Calculated results with some random noise added

Crystal, System, Functional, +1/0 charge-state transition energy above the VBM [eV]
polar orthorhombic HfO2, Sc_Hf substitution beside substitutional fluorine on the oxygen sublattice, approximate HSE06, 0.84